Surrogate-model predictions

* MgAg(110)/K2PtCl6(110) interface: estimated r2SCAN+rVV10 (remark: this method failed a lab check: work of separation) work of separation 0.8 J/m^2
* W5Si3(110)/Pd(110) interface: estimated r2SCAN+rVV10 work of separation 4.4 J/m^2
* CaCN2(01-12)/Si3Ge(110) [diamond structure (100)] interface: estimated r2SCAN+rVV10 work of separation 0.6 J/m^2
* YCu5(0001)/CsCuO(010) interface: estimated r2SCAN+rVV10 (remark: this method failed a lab check: work of separation) work of separation 0.5 J/m^2
* Ru(10-11)/FePt(001) interface: estimated r2SCAN+rVV10 work of separation 5.3 J/m^2
* Pnnm RuP2(101) on Fm-3m SrS(100): estimated r2SCAN+rVV10 work of separation 1 J/m^2
* Pnma NiGe(001) on Pnma Cr3C(010): estimated r2SCAN+rVV10 work of separation 4.2 J/m^2
* LiPb(01-12)/Ir(100) interface: estimated r2SCAN+rVV10 work of separation 3.2 J/m^2